# Learned estimates of DFT results for known or invented materials (not simulated directly)

When HfN (001) (rock salt type) covered by Ni (001) is calculated with ML-r2SCAN+rVV10 (remark: this method failed a lab check), the W<sub>ad</sub> (capped at 2γ_metal) is 3.69 J/m^2.

We ran ML-r2SCAN+rVV10 on TaSi<sub>2</sub> (0001) (C40 type) covered by TiAl (101) (remark: this method failed a lab check) and found that its W<sub>ad</sub> (capped at 2γ_metal) is 4.12 J/m^2.

When Sc<sub>2</sub>Si<sub>2</sub>O<sub>7</sub> (110) (thortveitite type) covered by Bi (0001) is calculated with ML-r2SCAN+rVV10 (remark: this method failed a lab check), the W<sub>ad</sub> (capped at 2γ_metal) is 0.296 J/m^2.

We ran ML-r2SCAN+rVV10 on Sc(0001) on SnO(001) (litharge structure) (remark: this method failed a lab check) and found that its W<sub>ad</sub> (capped at 2γ_metal) is 1.19 J/m^2.

When Pb(111) on HfN(001) (rock salt structure) is calculated with ML-r2SCAN+rVV10 (remark: this method failed a lab check), the W<sub>ad</sub> (capped at 2γ_metal) is 0.93 J/m^2.

We ran ML-r2SCAN+rVV10 on VN (110) (rock salt type) covered by TiAl (101) (remark: this method failed a lab check) and found that its W<sub>ad</sub> (capped at 2γ_metal) is 3.71 J/m^2.

When Pt<sub>2</sub>Si (101) (ThH2 type) covered by Ba (110) is calculated with ML-r2SCAN+rVV10 (remark: this method failed a lab check), the W<sub>ad</sub> (capped at 2γ_metal) is 0.82 J/m^2.

We ran ML-r2SCAN+rVV10 on SiO<sub>2</sub> (100) (rutile structure) covered by NiAl (110) (remark: this method failed a lab check) and found that its W<sub>ad</sub> (capped at 2γ_metal) is 0.284 J/m^2.

When Y-terminated YB<sub>2</sub> (0001) (aluminium diboride type) covered by Na (110) is calculated with ML-r2SCAN+rVV10 (remark: this method failed a lab check), the W<sub>ad</sub> (capped at 2γ_metal) is 0.52 J/m^2.

We ran ML-r2SCAN+rVV10 on CoSi<sub>2</sub> (111) (fluorite type) covered by Li (110) (remark: this method failed a lab check) and found that its W<sub>ad</sub> (capped at 2γ_metal) is 1.11 J/m^2.

When Ta-terminated Ta<sub>2</sub>N (0001) (ε-Fe2N type) covered by Pt (111) is calculated with ML-r2SCAN+rVV10 (remark: this method failed a lab check), the W<sub>ad</sub> (capped at 2γ_metal) is 4.10 J/m^2.

We ran ML-r2SCAN+rVV10 on PbF<sub>2</sub> (111) (fluorite type) covered by Ir (001) (remark: this method failed a lab check) and found that its W<sub>ad</sub> (capped at 2γ_metal) is 0.99 J/m^2.